# Estimates from a network trained on simulations

With ML-r2SCAN, we obtain for Th2Hf4Si2AsSO21 (space group P1) an elastic stiffness C33 of 201 GPa.
With ML-r2SCAN, we obtain for Ti8C3O4N (space group R-3m) an elastic stiffness C33 of 422 GPa.
Calculations on SnFeS2O8 (space group P-1) with ML-r2SCAN+U yield an elastic stiffness C33 of 78 GPa.
Calculations on SrBa3As2P (space group P31m) with ML-r2SCAN+rVV10 yield an elastic stiffness C33 of 57 GPa.
With ML-r2SCAN, we obtain for intermetallic Al8VAgW2 (space group Cmcm) an elastic stiffness C33 of 259 GPa.
With ML-r2SCAN, we obtain for IrAl3MnLuCa (space group P-4m2) an elastic stiffness C33 of 126 GPa.
Calculations on PdLaSbN (space group P4/nmm) with ML-r2SCAN yield an elastic stiffness C33 of 152 GPa.
With ML-r2SCAN, we obtain for Mg2ZnSr3Ra2Si4O16 (space group P3m1) an elastic stiffness C33 of 240 GPa.
Calculations on intermetallic Ba2ZnRh (space group P4/mmm) with ML-r2SCAN yield an elastic stiffness C33 of 38 GPa.
Calculations on C11H11CdClO5 (space group P-1) with ML-r2SCAN+rVV10 yield an elastic stiffness C33 of 31 GPa.
Calculations on intermetallic TaFePdPt (space group P-1) with ML-r2SCAN yield an elastic stiffness C33 of 338 GPa.
Calculations on Ba4ZnCdS6 (space group Pnma) with ML-r2SCAN+rVV10 yield an elastic stiffness C33 of 82 GPa.
With ML-r2SCAN, we obtain for barium yttrium selenide (BaY2Se3) (space group P-3m1) an elastic stiffness C33 of 98 GPa.
Calculations on C16H14HgN2O6 (space group P2/c) with ML-r2SCAN+rVV10 yield an elastic stiffness C33 of 33 GPa.
Calculations on sodium titanium antimonide (NaTi6Sb6) (space group P6/mmm) with ML-r2SCAN yield an elastic stiffness C33 of 113 GPa.
With ML-r2SCAN+rVV10, we obtain for RaAlN (space group Pmma) an elastic stiffness C33 of 78 GPa.
With ML-r2SCAN, we obtain for intermetallic Y7Zn3In3Ag4 (space group R-3m) an elastic stiffness C33 of 123 GPa.
With ML-r2SCAN+rVV10, we obtain for SeO3 (selenium(VI) oxide) (space group C2/c) an elastic stiffness C33 of 62 GPa.
With ML-r2SCAN, we obtain for intermetallic V5Ru6Ga (space group Immm) an elastic stiffness C33 of 389 GPa.
Calculations on U3TeAs3P2 (space group Pm) with ML-r2SCAN+rVV10 yield an elastic stiffness C33 of 124 GPa.
With ML-r2SCAN, we obtain for intermetallic HfPd2V3 (space group P4/mmm) an elastic stiffness C33 of 215 GPa.
With ML-r2SCAN, we obtain for Y5Ge3As (space group P63/mcm) an elastic stiffness C33 of 117 GPa.
Calculations on praseodymium manganese silicide (PrMnSi) (space group P4/nmm) with ML-r2SCAN yield an elastic stiffness C33 of 111 GPa.
With ML-r2SCAN, we obtain for InAg2GaF8 (space group P2/m) an elastic stiffness C33 of 65 GPa.
With ML-r2SCAN+U, we obtain for Rb2NaCrF6 (space group Immm) an elastic stiffness C33 of 90 GPa.
Calculations on V2Po3 (space group P-1) with ML-r2SCAN yield an elastic stiffness C33 of 66 GPa.
With ML-r2SCAN, we obtain for intermetallic GaCu4Al5 (space group P4/mmm) an elastic stiffness C33 of 140 GPa.
Calculations on Sn4Y8SbAs3 (space group Pc) with ML-r2SCAN+rVV10 yield an elastic stiffness C33 of 117 GPa.
Calculations on lanthanum platinum magnesium germanide (La3PtMg3Ge2) (space group P-62m) with ML-r2SCAN yield an elastic stiffness C33 of 108 GPa.
Calculations on Pt9Ru3Sn8Co2Cr2 (space group R3m) with ML-r2SCAN yield an elastic stiffness C33 of 247 GPa.
With ML-r2SCAN, we obtain for intermetallic Sr3Al2Ga2 (space group Immm) an elastic stiffness C33 of 66 GPa.
With ML-r2SCAN+rVV10, we obtain for C37H28O4 (space group I-4) an elastic stiffness C33 of 18 GPa.